Machine-learning estimates, not calculations

Formula & Space group & Case & Theory & Remark & Result \\
\hline
wurtzite ZnO & - & extra Fe atom between lattice sites immediately neighbouring the Fe_Zn substitutional defect & ML-estimated HSE06 & - & stabilization energy of the pair in Fe_Zn(0) + Fe_i(+1) → Fe_Zn–Fe_i(+1) 0.54 eV \\
SiC & F-43m & tantalum hopping via vacancies, 3C, on C's site, paired with a vacancy of C, charge +1 & surrogate r2SCAN & - & migration enthalpy 5.87 eV \\
LaAlO3 & R-3c & Pt migration by the interstitial mechanism, rhombohedral, charge +1 & estimated r2SCAN & - & migration energy 2.08 eV \\
Nb & - & F interstitial, bcc & ML-r2SCAN & - & migration barrier 0.72 eV \\
BeO & P63mc & vacancy-mediated Sb diffusion, wurtzite, on Be's site, paired with a vacancy of Be, charge +1 & ML-predicted r2SCAN & - & long-range migration barrier 2.78 eV \\
cubic Sc2O3 & Ia-3 & complex of In on the Sc site and substitutional N on the O sublattice & ML-HSE06 & shallow levels aren't counted & position of the +4/+2 level above the VBM 1.27 eV \\
bixbyite In2O3 & Ia-3 & Mn occupying one In site immediately neighbouring the Cu interstitial & ML-predicted HSE06 & - & binding energy for Mn_In(0) + Cu_i(+1) → Mn_In–Cu_i(+1) 0.51 eV \\
HfZrO4 & - & +1 state of mobile interstitial Mn, ordered ferroelectric & ML-HSE06 & - & energy barrier for diffusion (excluding formation) 2.1 eV \\
ZrSiO4 & I41/amd & Ga-on-Si substitution paired with the Sn-on-Zr substitution at nearest-neighbour distance & ML-estimated HSE06 & - & binding energy of the complex formed via Ga_Si(-1) + Sn_Zr(0) → Ga_Si–Sn_Zr(-1) 0.14 eV \\
β-Ga2O3 & - & nearest-neighbor pair of an oxygen atom at an interstitial site and strontium in place of one gallium atom & ML-predicted HSE06 & shallow levels aren't counted & distance of the -1/-3 level below the conduction band 0.69 eV \\
2H-WSe2 & P63/mmc & Si atom occupying a Se site beside P replacing a Se atom & estimated HSE06 & shallow levels aren't counted & 0/-1 ionization level above the VBM 0.31 eV \\
zinc-blende GaSb & - & single N atom replacing Sb paired with a vacancy on the Ga sublattice at nearest-neighbour distance & ML-estimated HSE06 & - & binding energy at E_F = mid-gap 0.41 eV \\
wurtzite GaN & - & nearest-neighbor pair of Li at a Ga site and As replacing a Ga atom & ML-estimated HSE06 & shallow levels aren't counted & distance of the +1/0 level below the conduction band 2.73 eV \\
2H-MoS2 & - & nearest-neighbour configuration of the Cl interstitial and the Mo monovacancy & ML-predicted HSE06 & shallow levels aren't counted & E(-1/-2) − E_VBM 1 eV \\
monoclinic HfO2 & - & F at a site normally held by O and As on the Hf sublattice side by side & ML-estimated HSE06 & - & complex binding energy, As_Hf(-1) + F_O(+1) → As_Hf–F_O(0) 0.53 eV \\
θ-Al2O3 & - & Ni_i interstitial beside a Co atom at an interstitial site & ML-HSE06 & - & binding energy of the complex formed via Co_i(+2) + Ni_i(+1) → Co_i–Ni_i(+3) -0.9 eV \\